Task: estimate the ML-r2SCAN+rVV10 with HSE06 band edges result for the P-4m2 CdZnTe2(100) [zincblende (110)]/Cmc21 SrBi2Ta2O9(110) interface.
Answer: ΔEv (CdZnTe2 relative to SrBi2Ta2O9) 2.56 eV

Task: estimate the ML-DFT (LDA) result for Zr5Co10Si2Au4 (space group R3m, #160).
Answer: shear elastic modulus 76 GPa

Q: What does ML-DFT-r2SCAN give for the (110) facet of Zn2GeS4 (space group I-42d, #122)?
A: The ionisation energy is 6.51 eV.

Task: estimate the ML-r2SCAN+rVV10 result for Pb0.33Ti0.28La0.2Bi0.19O1.475 glass (remark: a learned potential made the glass).
Answer: density ρ 6.95 g cm⁻³

Task: estimate the ML-r2SCAN+U result for FrMnF3 (space group Pnna).
Answer: electron band mass 0.41 m₀

Q: What does ML-r2SCAN with HSE06 band edges give for Ho incorporated on the Ga sublattice in Lu3Ga5O12 garnet (in the growth regime where the defect forms most readily) (remark: further charges may be stable)?
A: The formation energy (EF = Eg/2) is 0.84 eV.

Q: What does ML-DFT-r2SCAN give for BaCaGa2S5 (space group P-3)?
A: The orientation-averaged linear expansion coefficient α(300 K) is 14.4 ×10⁻⁶ K⁻¹.

Q: What does ML-DFT-r2SCAN give for the (011) facet of ordered K1.5Rb8.5EuBi4 (space group Pmm2, #25) (from the bulk band edges)?
A: The ionisation energy is 1.96 eV.

Task: estimate the ML model of a dielectric-dependent hybrid + SOC result for the β-Al0.5In0.25Ga1.25O3/β-(Al0.75In0.25)2O3 heterojunction, pseudomorphic on β-Al0.5In0.5GaO3(001) (remark: this method failed a lab check).
Answer: ΔEc (β-Al1.5In0.5O3 relative to β-Al0.5In0.25Ga1.25O3) 0.61 eV

Task: estimate the ML-DFT-r2SCAN result for amorphous Dy48Si37Al15 oxide (remark: a learned potential made the glass).
Answer: energy of formation per atom -3.21 eV per atom

Task: estimate the ML-r2SCAN+rVV10 result for an Im-3m Nb(110)/Pbam Bi2Al4O9(010) junction (remark: this method failed a lab check).
Answer: work of separation per unit area 2.54 J/m²

Task: estimate the ML-r2SCAN+rVV10 result for GaTlSe2 (space group I4/mcm, #140) (at T = 300 K).
Answer: lattice contribution to thermal conductivity in the isotopically pure limit 0.84 W/(m·K)

Q: What does ML-r2SCAN+rVV10 give for the (301) facet of FrRbTeCl4 (space group I4/mmm, #139)?
A: The surface energy is 0.19 J/m².

Task: estimate the ML-DFT-HSE06 result for Cu(PF6)2 (space group P-1, #2).
Answer: predicted band gap Eg 5.05 eV

Q: What does ML-PBEsol + SOC give for Pd3Nb2 (space group R32)?
A: The ρ(300 K) is 47 micro-ohm cm.

Task: estimate the ML-r2SCAN+rVV10 result for Ga0.6Sr0.34In0.06O1.33 glass (remark: a learned potential made the glass).
Answer: density ρ 4.94 g cm⁻³